Values estimated by a neural network (not simulated directly):

With ML-r2SCAN+rVV10, we obtain for glassy BaO-Al₂O₃-SiO₂-Sc₂O₃ (molar ratio 52.8:19:24.5:3.7) (remark: a learned potential made the glass) a volumetric mass density of 4.2 g cm⁻³.
With ML-r2SCAN+rVV10, we obtain for amorphous As23W11Se64Te2 (remark: a learned potential made the glass) a volumetric mass density of 4.8 g cm⁻³.
Calculations on glassy Y₂O₃-TiO₂-SiO₂ (molar ratio 53.8:29.2:16.9) with ML-r2SCAN+rVV10 (remark: a learned potential made the glass) yield a volumetric mass density of 4.7 g cm⁻³.
Calculations on amorphous Fe37Zn28Ta22Ca13 oxide with ML-r2SCAN+rVV10 (remark: a learned potential made the glass) yield a volumetric mass density of 6.0 g cm⁻³.
With ML-r2SCAN+rVV10, we obtain for glassy SrO-SiO₂-B₂O₃ (molar ratio 46.5:45.4:8.1) (remark: a learned potential made the glass) a volumetric mass density of 3.4 g cm⁻³.
With ML-r2SCAN+rVV10, we obtain for glassy La₂O₃-SiO₂-Al₂O₃ (molar ratio 36:52.9:11) (remark: a learned potential made the glass) a volumetric mass density of 4.7 g cm⁻³.
Calculations on glassy GeO₂-doped SiO₂ (19 mol% GeO₂) with ML-r2SCAN+rVV10 (remark: a learned potential made the glass) yield a volumetric mass density of 2.5 g cm⁻³.
Calculations on glassy Te₄₆Sb₂₈Sn₁₇Y₉ with ML-r2SCAN+rVV10 (remark: a learned potential made the glass) yield a volumetric mass density of 5.9 g cm⁻³.
Calculations on melt-quenched amorphous Fe₅₅P₂₆Hf₁₉ with ML-r2SCAN meta-GGA (remark: a learned potential made the glass) yield a volumetric mass density of 8.9 g cm⁻³.
With ML-r2SCAN+rVV10, we obtain for glassy GeO₂-ZrO₂-ZnO-Bi₂O₃ (molar ratio 81.6:11.2:5.1:2) (remark: a learned potential made the glass) a volumetric mass density of 4.1 g cm⁻³.
With ML-r2SCAN+rVV10, we obtain for amorphous Ti97Zn3 oxide (remark: a learned potential made the glass) a volumetric mass density of 4.0 g cm⁻³.
Calculations on glassy Se₇₆P₂₄ with ML-r2SCAN+rVV10 (remark: a learned potential made the glass) yield a volumetric mass density of 3.9 g cm⁻³.
Calculations on glassy ZrO₂-Al₂O₃-HfO₂ (molar ratio 64.4:14.9:20.7) with ML-r2SCAN+rVV10 (remark: a learned potential made the glass) yield a volumetric mass density of 5.8 g cm⁻³.
Calculations on glassy Te₅₅As₃₇S₈ with ML-r2SCAN+rVV10 (remark: a learned potential made the glass) yield a volumetric mass density of 5.2 g cm⁻³.
Calculations on amorphous Sn69Zr20Zn11 oxide with ML-r2SCAN+rVV10 (remark: a learned potential made the glass) yield a volumetric mass density of 6.3 g cm⁻³.
Calculations on glassy TeO₂-ZrO₂-SiO₂ (28 mol% ZrO₂ and 25 mol% SiO₂, balance TeO₂) with ML-r2SCAN+rVV10 (remark: a learned potential made the glass) yield a volumetric mass density of 4.6 g cm⁻³.